Machine-learning estimates, not calculations

monoclinic HfO2, Cu_i–Te_O pair
functional: ML-HSE06
remark: shallow levels aren't counted
(4+/2+) charge transition level above the VBM: 1.5 eV

4H-SiC in P63mc, Si on C's site next to interstitial Mn
functional: surrogate HSE06
remark: shallow levels aren't counted
(+/0) charge transition level above the VBM: 2.47 eV